ML estimates for possibly hypothetical materials (not simulated directly).

ML-r2SCAN run on orthorhombic Am₂Ti₂NO₄ in Pmmn, #59 finished: unscreened plasma frequency = 1.31 eV
ML-r2SCAN run on hexagonal intermetallic TiNiRh₂(101̄1) in P6₃/mmc, #194 finished: E_vac − E_F = 4.46 eV
ML-r2SCAN run on orthorhombic Ga₂GeO₅ in Pnnm, #58, neutral gallium vacancy, Ga-rich growth conditions finished: energy of formation = 9.42 eV
ML-r2SCAN+rVV10 run on hexagonal SbS₂ in P6̄2c, #190 finished: predicted VBM–CBM gap = 1.00 eV
ML-DD-RSH-CAM run on orthorhombic BeGe₂P₂ in P222, #16, substitutional sulfur on the phosphorus site (remark: further charges may be stable) finished: trap level E_t − E_v (+/0) = 1.02 eV
ML-r2SCAN, quasi-harmonic to first order run on Sc2Fe3Ir in R-3m finished: α_V/3 at 300 K (r2SCAN) = 8.6 ppm/°C
ML-r2SCAN run on tetragonal intermetallic CsY₆Pd₁₄ in P4/mmm, #123 finished: modulus of rigidity (G) = 30.6 GPa
ML-r2SCAN run on rhombohedral intermetallic Sc₄Pd₃Ga in R3̄m, #166 finished: modulus of rigidity (G) = 39.0 GPa
ML-HSE06 + SOC run on interface of Si₀.₇₁₈₇₅Ge₀.₂₈₁₂₅ with Si₀.₁₅₆₂₅Ge₀.₈₄₃₇₅, coherently strained to (110)-oriented Ge (remark: this method failed a lab check) finished: valence band discontinuity ΔE_v (positive if higher in Si₀.₇₁₈₇₅Ge₀.₂₈₁₂₅) = -0.32 eV
ML-HSE06 run on orthorhombic tin gallium fluoride Sn₂GaF₇ in Pnma, #62 finished: predicted VBM–CBM gap = 4.93 eV
ML-r2SCAN on a learned potential's paths run on K3V2AsO8 in C2, K migration by the vacancy mechanism, charge: 2, path: the easiest finished: diffusion barrier = 0.59 eV
ML-r2SCAN with hybrid band edges run on GaN channel with an a-Ba₀.₇Zr₀.₃O₁.₃ dielectric (remark: a learned potential made the glass; this method failed a lab check) finished: ΔE_c (Ba₀.₇Zr₀.₃O₁.₃ relative to GaN) = 1.37 eV